Surrogate-model predictions

According to estimated r²SCAN+rVV10, a film of trigonal IrGe4(0001) on tetragonal tungsten disilicide (110) has an interface separation energy of 2.93 J/m².
At the estimated r²SCAN+rVV10 level, P21/c NdSe2(10-2) on Pnnm CaBr2(100) shows an interface separation energy of 0.5 J/m².
According to estimated r²SCAN+rVV10, a film of orthorhombic calcium titanate (010) on monoclinic Lu2WO6(100) has an interface separation energy of 1.4 J/m².
At the estimated r²SCAN+rVV10 level, a film of orthorhombic BaAg2(011) on hexagonal V2GaC(10-10) shows an interface separation energy of 1.14 J/m².
According to estimated r²SCAN+rVV10, a film of orthorhombic YGe3(001) on rhombohedral SmSI(0001) (remark: this method failed a lab check: work of separation) has an interface separation energy of 0.31 J/m².
According to estimated r²SCAN+rVV10, In(101) on ZnGa2O4(001) (spinel structure) (remark: this method failed a lab check: a work of adhesion's change between two substrates) has a work of interfacial separation per unit area of 0.93 J/m².
At the estimated r²SCAN+rVV10 level, a film of orthorhombic Fe3Al2Si4(010) on tetragonal VNi3(001) shows an interface separation energy of 4.38 J/m².
At the estimated r²SCAN+rVV10 level, a film of cubic calcium telluride (100) on trigonal zirconium disulfide (0001) shows an interface separation energy of 0.34 J/m².
At the estimated r²SCAN+rVV10 level, tungsten disilicide (101) with a beryllium(0001) overlayer (remark: this method has passed no lab check, and failed one on pairs that react) shows a work of interfacial separation per unit area of 2.84 J/m².
According to estimated r²SCAN+rVV10, a film of cubic trimolybdenum silicide (100) on cubic palladium(100) has an interface separation energy of 4.86 J/m².
At the estimated r²SCAN+rVV10 level, a film of hexagonal technetium(10-10) on cubic AuZn(110) shows an interface separation energy of 3.32 J/m².
According to estimated r²SCAN+rVV10, a film of tetragonal Ta3B2(110) on cubic Pd16S7(110) has an interface separation energy of 4.27 J/m².
According to estimated r²SCAN+rVV10, a film of cubic ScNi2(111) on hexagonal tungsten carbide (11-20) has an interface separation energy of 4.32 J/m².
According to estimated r²SCAN+rVV10, P63/mcm Y5Si3(0001) on Pm-3m FeNi3(111) has an interface separation energy of 3.28 J/m².
According to estimated r²SCAN+rVV10, a film of tetragonal krypton difluoride (101) on triclinic HZO(001) [baddeleyite (001)] has an interface separation energy of 1.15 J/m².
According to estimated r²SCAN+rVV10, C2/c Pd5B2(100) on Ibam SiSe2(100) (remark: this method failed a lab check: work of separation) has an interface separation energy of 0.89 J/m².